Estimates for ideal, clean interfaces

With ML-r2SCAN+rVV10, we obtain for V₂B₃(010) grown on TaNi₃(001) a work of interfacial separation of 4.89 J/m^2. Calculations on P213 CoSi(111) on Fm-3m Ca(111) with ML-r2SCAN+rVV10 yield a work of interfacial separation of 2.63 J/m^2. Calculations on PtTe(0001) grown on Ag₂BaSnS₄(010) with ML-r2SCAN+rVV10 (remark: this method failed a lab check: work of separation) yield a work of interfacial separation of 0.36 J/m^2. With ML-r2SCAN+rVV10, we obtain for Bi₂Al₄O₉(100) grown on rhombohedral barium titanate (112̄0) a work of interfacial separation of 1.07 J/m^2.